ML-r2SCAN+rVV10 predicts that a-Ca–Sb–Te (86 at.% Ca, 5 at.% Sb and 9 at.% Te) (remark: a learned potential made the glass) has a mass density ρm of 2.18 g/cm³. ML-r2SCAN+rVV10 predicts that amorphous Ti63Ga30Cu7 oxide (remark: a learned potential made the glass) has a mass density ρm of 4.35 g/cm³. ML-r2SCAN+rVV10 with HSE06 band edges gives an Ag-on-Y antisite (Ag_Y) in AgYS2 in P-421m (remark: further charges may be stable) an acceptor level (-1/0) above Ev of 0.22 eV. ML-r2SCAN+U predicts that BaCa2LaCo8As14 in P1 has a predicted E_gap of 0.00 eV. ML-DFT (r2SCAN) predicts that Gd12Sc3RhO24 in R-3 (remark: without LO-TO splitting) has a highest optical phonon frequency at Γ of 628 cm^-1. ML-r2SCAN+rVV10 gives a-In–Ge–Se (18 at.% In, 9 at.% Ge and 73 at.% Se) (remark: a learned potential made the glass) a formation energy of -0.27 eV atom⁻¹. ML-DFT (r2SCAN) gives the (100) facet of PdHfGe in P21/m a WF of 3.54 eV. ML-r2SCAN+rVV10 gives In–Hf–Si–Sb amorphous alloy (59 at.% In, 18 at.% Hf, 20 at.% Si and 3 at.% Sb) (remark: a learned potential made the glass) a mass density ρm of 7.86 g/cm³. ML-r2SCAN+rVV10 predicts that amorphous boron germanium oxide (Ge/(B+Ge) = 0.16) (remark: a learned potential made the glass) has a formation energy of -2.39 eV atom⁻¹. ML-r2SCAN+rVV10 predicts that a-Ga–Si–Se (19 at.% Ga, 4 at.% Si and 77 at.% Se) (remark: a learned potential made the glass) has a formation energy of -0.27 eV atom⁻¹. ML-DFT (PBEsol) predicts that the (221) facet of MgVTi2 in Cmcm has a WF of 4.02 eV. ML-DFT (r2SCAN) predicts that amorphous Ta63B37 (remark: a learned potential made the glass) has a mass density ρm of 14.31 g/cm³. ML-DFT (r2SCAN) gives the (102) facet of In3Nb12Ta in Pmmm a surface energy of 2.24 J m-2. ML-r2SCAN with HSE06 band edges predicts that a N-for-S substitution (N_S) in copper tantalum sulfide in P-43m (remark: further charges may be stable) has an acceptor level (-1/0) above Ev of 0.92 eV. ML-DFT (r2SCAN) gives Sn3PtIr2Y3 in P-62m a modulus of rigidity of 58 GPa. ML-r2SCAN+rVV10 with HSE06 band edges predicts that NiSi(001) on top of CuScS2(11-20) (remark: this method failed a lab check) has a ΦBn of 0.72 eV. ML-DFT (r2SCAN) gives DyYO3 in Pnma an electronic contribution to the dielectric constant of 4.11. ML-DFT (r2SCAN) gives amorphous Fe59B11Ta24Ga6 (remark: a learned potential made the glass) a mass density ρm of 10.71 g/cm³. ML-DFT (r2SCAN) gives the (001) surface of Be2OTe in P-4m2 an ionization potential (IP) of 5.25 eV. ML-hybrid DFT (HSE06) gives ScCrPb2O5 in Cmc21 a predicted E_gap of 2.65 eV. ML-r2SCAN+rVV10 predicts that the (001) facet of C16H19NO3 in P-1 has a surface energy of 0.11 J m-2. ML-r2SCAN with HSE06 band edges gives an O-for-Se substitution (O_Se) in MgCu2SiSeS3 in Cm (at the defect's most favorable μ limit) (remark: further charges may be stable) a ΔHf (EF = E_VBM + Eg/2) of 1.53 eV. ML-DFT (r2SCAN) predicts that amorphous Ga67Sc33 oxide (remark: a learned potential made the glass) has a formation energy of -2.66 eV atom⁻¹. ML-r2SCAN+rVV10 gives a neutral N vacancy defect (Vac_N) in PtY2N2 in I4/mmm (μ_N at the N-rich limit) an E_form of 2.15 eV.